Neither calculated nor measured, every value below is a machine-learned model's estimate of what the named method would find. Some random noise has been added.

Modelling a pair of adjacent defects in GaAs (F-43m) comprising an extra Mn atom between lattice sites and the Mo interstitial with estimated HSE06, one finds that the neutral-pair binding energy (positive when the pair is more stable than its separate neutral parts) is about 1.7 eV.
For the separation energy per unit area (after relaxation, impurity kept on the side that minimizes the energy) of the Al(111)/C49-type TiSi2(010) interface after the addition of 13.6 atoms/nm² of B (remark: not checked against measurements), estimated r2SCAN yields about 1.8 J/m².
For the interface segregation energy of the Mo3Ge (A15)/Ge(001) interface with a single Ag interstitial (remark: an idealized interface), estimated r2SCAN yields about -2.5 eV.
With exchange and correlation described by estimated HSE06, the pair binding energy (neutral charge states, negative if unbound) for Re at a site normally held by Sn and substitutional Br on the O site on neighbouring sites in SnO is about 1.1 eV.
Q: What is the estimated HSE06 interstitial detachment energy (cost of moving the added interstitial far from the cluster, all species neutral) for an interstitial Ti atom held at a monovacancy with one Ge substituted in its first shell in Si (Fd-3m)? A: about 3.0 eV.
System: As substituting for S and the Se-on-S substitution on neighbouring sites in ZnS (F-43m); functional: estimated HSE06; binding energy (energy released when two neutral defects form a neutral pair): 0.72 eV.
For interstitial F as a nearest neighbour of Be at a site normally held by Si in zircon, ZrSiO4, the neutral binding energy (referenced to the two isolated neutral defects, positive if pairing is favoured) expected from estimated HSE06 is 2.04 eV.
Evaluating the segregation energy (energy change on moving the dopant from inside the semiconductor to its most stable interface site) for the Sc interstitial at the boundary between Ge(110) and a film of Ta (remark: an idealized interface) with estimated r2SCAN gives about -3.1 eV.
System: LiYF4(101) (scheelite structure) coated with Nb(110), with H at 14.2 atoms per nm² at the boundary (remark: this method failed a lab check: a work of adhesion's change between two substrates); functional: estimated r2SCAN+rVV10; separation energy per unit area (after relaxation, impurity kept on the side that minimizes the energy): 0.7 J/m².
